Learned estimates of DFT results for possibly hypothetical materials:

Q: What does ML-HSE06 give for glassy Si0.48Sc0.34Ta0.18O1.75N0.11 (remark: a learned potential made the glass)?
A: The predicted gap with tail states is 4.7 eV.

Task: estimate the ML-r2SCAN result for glassy Al2O3-SiO2-Ta2O5 (molar ratio 53.7:34.7:11.6) (remark: a learned potential made the glass).
Answer: predicted gap with tail states 4.0 eV